These calculated values have been blurred a little, so none is exact.

If you need the segregation energy (from the interior of In0.25Ga0.75As) for the Be-on-Ga or Be-on-In substitutional defect at the interface of In$_{0.25}$Ga$_{0.75}$As on (001) GaAs (areal density 0.78 × 10¹⁴ cm⁻²), approximate r²SCAN gives 0.0 eV.
Approximate r²SCAN segregation energy (from the interior of In0.25Ga0.75As) for oxygen substituted for arsenic at the interface of In$_{0.25}$Ga$_{0.75}$As grown on GaAs(001) (areal density 0.78 × 10¹⁴ cm⁻²): 0.05 eV.
The approximate r²SCAN segregation energy (from the interior of Si0.5Ge0.5) for a substitutional Be impurity (Ge or Si site) at the Si$_{0.5}$Ge$_{0.5}$-on-Si(110) interface (areal density 1.19 × 10¹⁴ cm⁻²) (remark: the alloy is an ordered stand-in) is about 0.07 eV.
The table lists the approximate HSE segregation energy (from the interior of Ge) for the Ge/Si(001) heterojunction with Sb on an interfacial Ge or Si site (areal density 1.69 × 10¹⁴ cm⁻²) as -0.2 eV.
Our approximate r²SCAN estimate of the segregation energy (from the interior of Si) for a substitutional In impurity (Ge or Si site) at the Si$_{0.5}$Ge$_{0.5}$-on-Si(111) interface (areal density 0.65 × 10¹⁴ cm⁻²) (remark: the alloy is an ordered stand-in) is -0.18 eV.
Turning to B in place of Ge or Si at the interface of Si0.5Ge0.5 on Ge(001) (1.55×10¹⁴ per cm²) (remark: the alloy is an ordered stand-in), the approximate r²SCAN segregation energy (from the interior of Ge) amounts to about 0.00 eV.
As for bismuth substituted for arsenic at the interface of Al$_{0.25}$Ga$_{0.75}$As grown on GaAs(001) (areal density 0.78 × 10¹⁴ cm⁻²), the segregation energy (from the interior of Al0.25Ga0.75As) with approximate r²SCAN comes out at -0.16 eV.
With the approximate r²SCAN functional, the segregation energy (from the interior of Si0.5Ge0.5) for Sn in place of Ge or Si at the interface of Si0.5Ge0.5 on Si(111) (1.95×10¹⁴ per cm²) (remark: the alloy is an ordered stand-in) works out to -0.1 eV.
This section concerns In substituting for Ge or Si at the interface of Ge grown on Si$_{0.25}$Ge$_{0.75}$(001) (areal density 1.59 × 10¹⁴ cm⁻²) (remark: the alloy is an ordered stand-in), whose segregation energy (from the interior of Si0.25Ge0.75) in approximate HSE is -0.13 eV.
The approximate HSE number for the segregation energy (from the interior of AlAs) of the Cd-on-Al or Cd-on-Ga substitutional defect at the interface of AlAs on (001) GaAs (areal density 1.56 × 10¹⁴ cm⁻²) is about -0.10 eV.
For reference, the approximate r²SCAN segregation energy (from the interior of GaN) for the Mn-on-Ga or Mn-on-In substitutional defect at the interface of In$_{0.25}$Ga$_{0.75}$N on (0001) GaN (areal density 2.85 × 10¹⁴ cm⁻²) (remark: a nearly equal site gives another shift) is about -0.2 eV.
As for H as an interstitial at the interface of In0.5Al0.5P on In0.5Ga0.5P(001) (1.55×10¹⁴ per cm²), the segregation energy (from the interior of In0.5Al0.5P) with approximate HSE comes out at -0.1 eV.
